Surrogate-model predictions

Compound; Case; Theory; Migration barrier [eV]
bixbyite scandium oxide; interstitial nitrogen diffusion, charge state +1; surrogate HSE; 1.88